Machine-learning estimates, not calculations

formula; space group; system; functional; remark; result
h-boron nitride; -; pair made of an Y atom occupying a B lattice site and a S atom occupying a N lattice site; estimated HSE06; -; binding energy (> 0 is attractive) for (S_N–Y_B)′ formed from S_N′ + Y_B× 1.91 eV
hexagonal lanthanum oxide; P-3m1; pair made of a La vacancy defect and a Li atom occupying a La lattice site; ML-estimated HSE06; -; binding energy (> 0 is attractive) for (Li_La–v_La)′′′ formed from Li_La′′ + v_La′ 0.46 eV
TaN; P-6m2; Lu migration by the vacancy mechanism, WC-type, on Ta's site, paired with a vacancy of Ta; ML-r2SCAN; -; migration barrier 4.14 eV
monoclinic IGZO; P2/m; pair made of a W atom occupying a Zn lattice site and a Be atom occupying a Zn lattice site, an ordered alloy; ML-predicted HSE06; -; binding energy (> 0 is attractive) for neutral pair from neutral constituents 0.15 eV
silicon; -; pair made of a Ti substitutional and a Be substitutional; ML-estimated HSE06; -; binding energy (> 0 is attractive) for neutral pair from neutral constituents 0.67 eV
monoclinic zirconia; P2₁/c; pair made of a Zn atom occupying a Zr lattice site and a La atom occupying a Zr lattice site; surrogate HSE06; shallow levels aren't counted; E(-/3-) - E_VBM 1.81 eV
rhombohedral lanthanum aluminate; R-3c; pair made of a Zn atom occupying a La lattice site and a P atom occupying an O lattice site; estimated HSE06; -; binding energy (> 0 is attractive) for neutral pair from neutral constituents 3.14 eV
α-alumina; -; pair made of an Al vacancy defect and a Nb atom occupying an Al lattice site; estimated HSE06; -; binding energy (> 0 is attractive) for neutral pair from neutral constituents 8.09 eV